According to ML-r2SCAN meta-GGA, a neutral F vacancy in NaF2 (space group Pnma) (F-rich) has a formation enthalpy of 1.07 eV.
According to ML-r2SCAN meta-GGA, a neutral yttrium monovacancy in CaY2Pd4Ga2 (space group C2/m) (μ_Y at the Y-rich limit) has a formation enthalpy of 3.18 eV.
According to ML-r2SCAN meta-GGA, a neutral carbon monovacancy in CaAl2C2 (space group P-3m1) (μ_C at the C-rich limit) has a formation enthalpy of 2.95 eV.
According to ML-r2SCAN meta-GGA, a neutral Se vacancy in La6MgAl3AsSe13 (space group P3) (Se-rich) has a formation enthalpy of 3.50 eV.
According to ML-r2SCAN meta-GGA, a neutral germanium monovacancy in Li2ZnGeS4 (space group Pmn21) (μ_Ge at the Ge-rich limit) has a formation enthalpy of 4.13 eV.
According to ML-r2SCAN meta-GGA, a neutral manganese monovacancy in Zr4MnBi2 (space group I4/mcm) (μ_Mn at the Mn-rich limit) has a formation enthalpy of 2.24 eV.
According to ML-r2SCAN meta-GGA, a neutral vanadium monovacancy in Ca2V7In5Ga2 (space group P4/mmm) (μ_V at the V-rich limit) has a formation enthalpy of 1.23 eV.
At the ML-r2SCAN meta-GGA level, a neutral N vacancy in AgMg19Pr20N40 (space group P1) (N-rich) shows a formation enthalpy of -0.40 eV.
According to ML-r2SCAN meta-GGA, a neutral sodium monovacancy in sodium tetrathioarsenate (Na3AsS4) (space group Pmn21) (μ_Na at the Na-rich limit) has a formation enthalpy of 3.59 eV.
According to ML-r2SCAN meta-GGA, a neutral aluminum monovacancy in ScTiAl2 (space group P4/mmm) (μ_Al at the Al-rich limit) has a formation enthalpy of 2.42 eV.
At the ML-r2SCAN+U level, a neutral O vacancy in La2NbO5 (space group Cm) (O-rich) shows a formation enthalpy of 5.74 eV.
According to ML-r2SCAN+rVV10, a neutral selenium monovacancy in BaZnTeSe (space group I-42d) (μ_Se at the Se-rich limit) has a formation enthalpy of 3.44 eV.